ML estimates for known or invented materials:

Q: What does ML-DFT-r2SCAN give for BeZnGe₂As₄ (No. 82)?
A: The strongest infrared line's intensity is 444 km/mol.

Task: estimate the ML-DFT-r2SCAN result for selenium(VI) oxide (SeO₃) (No. 167).
Answer: strongest infrared line's intensity 1824 km/mol

Q: What does ML-DFT-r2SCAN give for Ag6TaScS8 (P-4m2)?
A: The strongest infrared line's intensity is 665 km/mol.

Q: What does ML-r²SCAN+rVV10 and r²SCAN give for SbSeS₅ (No. 1)?
A: The strongest infrared line's intensity is 133 km/mol.

Task: estimate the ML-r²SCAN+U and HSE06 result for NiTa4O11 (P42/nmc).
Answer: strongest infrared line's intensity 5319 km/mol

Task: estimate the ML-r²SCAN+rVV10 and PBEsol result for KGd₂AgSe₄ (No. 63).
Answer: strongest infrared line's intensity 495 km/mol

Task: estimate the ML-DFT-r2SCAN result for tetragonal samarium orthovanadate (No. 141).
Answer: strongest infrared line's intensity 2876 km/mol

Task: estimate the ML-r²SCAN+rVV10 and r²SCAN result for Pb₅Br₆F₄ (No. 62).
Answer: strongest infrared line's intensity 735 km/mol

Task: estimate the ML-r²SCAN+U and HSE06 result for Fr2TlFeF6 (Fm-3m).
Answer: strongest infrared line's intensity 1766 km/mol

Task: estimate the ML-DFT-r2SCAN result for Ag₅(BiCl₄)Cl₄ (No. 82).
Answer: strongest infrared line's intensity 654 km/mol

Q: What does ML-r²SCAN and HSE06 give for NpUTaVS6 (P1)?
A: The strongest infrared line's intensity is 675 km/mol.

Q: What does ML-r²SCAN+rVV10 and r²SCAN give for ZnIn2Te2Se2 (P1)?
A: The strongest infrared line's intensity is 219 km/mol.

Q: What does ML-DFT-r2SCAN give for MgTe₆S₁₃ (No. 148)?
A: The strongest infrared line's intensity is 5577 km/mol.

Task: estimate the ML-r²SCAN+U and HSE06 result for Gd₂FeWO₆ (No. 2).
Answer: strongest infrared line's intensity 1221 km/mol

Task: estimate the ML-DFT-r2SCAN result for Sc₃Y₅O₁₂ (No. 1).
Answer: strongest infrared line's intensity 1929 km/mol

Task: estimate the ML-DFT-r2SCAN result for MgNi3O6 (I41/acd).
Answer: strongest infrared line's intensity 1851 km/mol

Q: What does ML-DFT-r2SCAN give for BaCeF₆ (No. 14)?
A: The strongest infrared line's intensity is 474 km/mol.

Q: What does ML-DFT-r2SCAN give for CaMnNiO3 (Cmc21)?
A: The strongest infrared line's intensity is 773 km/mol.

Task: estimate the ML-DFT-r2SCAN result for CsNaLaTaO5 (P4/nmm).
Answer: strongest infrared line's intensity 1918 km/mol

Q: What does ML-r²SCAN+rVV10 and PBEsol+U give for CaPb₃Br₈ (No. 148)?
A: The strongest infrared line's intensity is 769 km/mol.

Task: estimate the ML-r²SCAN+U and HSE06 result for BaRaAl₂NiF₁₂ (No. 13).
Answer: strongest infrared line's intensity 646 km/mol

Q: What does ML-DFT-r2SCAN give for Ag2O3 (Fdd2)?
A: The strongest infrared line's intensity is 660 km/mol.

Task: estimate the ML-DFT-r2SCAN result for Zn₅CuAuO₇ (No. 156).
Answer: strongest infrared line's intensity 2397 km/mol

Task: estimate the ML-r²SCAN+rVV10 and r²SCAN result for LaSiTe₃ (No. 162).
Answer: strongest infrared line's intensity 499 km/mol

Q: What does ML-r²SCAN+U and HSE06 give for Y₂Mn₂VCu₄O₉ (No. 119)?
A: The strongest infrared line's intensity is 4307 km/mol.

Q: What does ML-PBEsol+U give for Ca₆Ni₅O₁₅ (No. 4)?
A: The strongest infrared line's intensity is 1679 km/mol.

Q: What does ML-r²SCAN+U give for gallium orthoniobate (GaNbO₄) (No. 12)?
A: The strongest infrared line's intensity is 1824 km/mol.

Q: What does ML-r²SCAN+rVV10 and r²SCAN give for Tl₆TeI₄ (No. 128)?
A: The strongest infrared line's intensity is 372 km/mol.

Q: What does ML-DFT-r2SCAN give for Ca₁₂NbAlPt₂O₁₉ (No. 225)?
A: The strongest infrared line's intensity is 6774 km/mol.

Q: What does ML-r²SCAN+rVV10 and r²SCAN give for AgAl₅S₈ (No. 81)?
A: The strongest infrared line's intensity is 1879 km/mol.

Q: What does ML-r²SCAN+rVV10 and r²SCAN give for K₂SiSe₃ (No. 2)?
A: The strongest infrared line's intensity is 348 km/mol.

Task: estimate the ML-DFT-r2SCAN result for Sr₂Zn₂Sb₂O (No. 194).
Answer: strongest infrared line's intensity 1466 km/mol